Machine-learning estimates, not calculations

| Formula | Functional | Remark | Ideal work of separation [J m-2] |
|---|---|---|---|
| CaPtO3(011) grown on ZrS2(0001) | ML-r2SCAN+rVV10 | - | 0.7 |
| VB2(10-12) grown on SnO2(110) | ML-r2SCAN+rVV10 | this method failed a lab check: work of separation | 2.67 |
| FeNi3(100) grown on Ni2B(211) | ML-r2SCAN+rVV10 | - | 4.58 |
| K2Te(110) grown on Cu2ZnSiTe4(001) | ML-r2SCAN+rVV10 | - | 0.44 |
| Yb(111) grown on CaCN2(11-20) | ML-r2SCAN+rVV10 | this method failed a lab check: work of separation | 0.98 |
| cubic SrZrO3(100) grown on ZnCr2O4(100) | ML-r2SCAN+rVV10 | - | 2.15 |
| Ru(0001) grown on ThCu2P2(10-11) | ML-r2SCAN+rVV10 | this method failed a lab check: work of separation | 2.87 |
| WSi2(001) grown on CuAu3(110) | ML-r2SCAN+rVV10 | - | 2.86 |
| TbHg(100) grown on BiOF(001) | ML-r2SCAN+rVV10 | this method failed a lab check: work of separation | 2.4 |
| TiAl(001) grown on SrPd5(0001) | ML-r2SCAN+rVV10 | - | 5.33 |
| NiMnSb(110) grown on Na(110) | ML-r2SCAN+rVV10 | - | 1.22 |
| Mo3Ga(110) grown on NiB(110) | ML-r2SCAN+rVV10 | - | 5.77 |